Machine-learning estimates, not calculations

With ML-predicted HSE06, we obtain for a complex of a zirconium dopant on a hafnium site and interstitial vanadium in ferroelectric orthorhombic HfO₂ a binding energy of the complex for Zr_Hf⁰ + vanadiumᵢ⁻ ⇌ (Zr_Hf–vanadiumᵢ)⁻ (energy cost of separating the pair) of 0.18 eV.

With ML-HSE06, we obtain for the vacancy–gallium complex (V_O–Gaᵢ) in β-Ga₂O₃ (#12) a binding energy of the complex for Fermi level at the conduction band minimum (energy cost of separating the pair) of 1.13 eV.

With ML-r²SCAN, we obtain for Liᵢ migration in ZnS (#216) (zinc-blende, singly positive) a migration barrier of 0.58 eV.

With ML-estimated r²SCAN, we obtain for the molybdenum–vacancy pair moving on the silicon sublattice in SiC (#216) (3C, doubly positive) a migration barrier of 5.1 eV.

Calculations on Mg on Si's site next to interstitial N in α-quartz SiO2 (P3221) with surrogate HSE06 (remark: shallow levels aren't counted) yield a double acceptor level (-/2-) above Ev of 5.62 eV.

Calculations on Bᵢ migration in ZrO₂ (#14) (monoclinic, singly positive) with ML-estimated r²SCAN yield a migration barrier of 1.23 eV.

With surrogate r²SCAN, we obtain for Cd migration by the vacancy mechanism in In2O3 (Ia-3) (bixbyite, on In's site, paired with a vacancy of In, charge -4) a migration barrier of 2.09 eV.

Calculations on the arsenic–germanium complex (As_Al–Ge_Al) in alpha-Al₂O₃ (#167) with estimated HSE06 (remark: shallow levels aren't counted) yield a transition level (-/3-) above Ev of 6.32 eV.

Calculations on the tungsten–chlorine complex (W_Si–Clᵢ) in Si with estimated HSE06 yield a binding energy of the complex for Fermi level at the conduction band minimum (energy cost of separating the pair) of 1.19 eV.

Calculations on the niobium–vacancy complex (Nb_B–V_B) in h-BN (#194) with ML-predicted HSE06 (remark: shallow levels aren't counted) yield a double donor level (2+/+) above Ev of 0.08 eV.

Calculations on Mo on B's site next to Zn on B's site in cubic BAs (F-43m) with ML-predicted HSE06 yield a binding energy of the complex for Mo_B²⁺ + Zn_B⁻ ⇌ (Mo_B–Zn_B)⁺ (energy cost of separating the pair) of 0.9 eV.

Calculations on the silver–lithium complex (Ag_Si–Li_Si) in beta-Si₃N₄ (#176) with ML-HSE06 yield a binding energy of the complex for Ag_Si⁻ + Li_Si²⁻ ⇌ (Ag_Si–Li_Si)³⁻ (energy cost of separating the pair) of 0.04 eV.

Calculations on the lithium–strontium complex (Li_Zr–Sr_Zr) in ordered Hf₀.₅Zr₀.₅O₂ (#7) (ordered alloy phase) with ML-HSE06 yield a binding energy of the complex for Li_Zr⁻ + Sr_Zr⁰ ⇌ (Li_Zr–Sr_Zr)⁻ (energy cost of separating the pair) of 1.65 eV.

With estimated r²SCAN, we obtain for Znᵢ migration in C (#227) (diamond-cubic, doubly positive) a migration barrier of 0.88 eV.

With surrogate HSE06, we obtain for Sc on La's site next to Si on La's site in hexagonal La2O3 (P-3m1) (remark: shallow levels aren't counted) a transition level (+/-) below Ec of 0.6 eV.

Calculations on O migration by the vacancy mechanism in Ru (P63/mmc) (hcp, on Ru's site, paired with a vacancy of Ru) with ML-r²SCAN yield a migration barrier of 1.68 eV.

Calculations on the boron–potassium complex (B_Ga–K_Ga) in GaN with ML-estimated HSE06 yield a binding energy of the complex for B_Ga⁰ + K_Ga⁰ ⇌ (B_Ga–K_Ga)⁰ (energy cost of separating the pair) of 1.22 eV.

With surrogate HSE06, we obtain for K on In's site next to interstitial H in zinc-blende InP (F-43m) a binding energy of the complex for K_In⁻ + Hᵢ⁺ ⇌ (K_In–Hᵢ)⁰ (energy cost of separating the pair) of 1.11 eV.

Calculations on the lanthanum–manganese complex (La_Al–Mnᵢ) in AlAs with ML-estimated HSE06 (remark: shallow levels aren't counted) yield a double donor level (2+/+) above Ev of 0.49 eV.

With ML-estimated r²SCAN, we obtain for Asᵢ migration in SnO (#129) (tetragonal, triply positive) a migration barrier of 1.1 eV.

Calculations on the silver–cobalt complex (Ag_Ti–Coᵢ) in antiferrodistortive TiSrO₃ with ML-HSE06 (remark: shallow levels aren't counted) yield a triple acceptor level (2-/3-) below Ec of 0.01 eV.

With ML-predicted r²SCAN, we obtain for the hydrogen–vacancy pair moving on the titanium sublattice in TiN a migration barrier of 2.4 eV.

Calculations on the vacancy–lithium complex (V_Al–Liᵢ) in AlN with estimated HSE06 (remark: shallow levels aren't counted) yield an acceptor level (0/-) above Ev of 1.65 eV.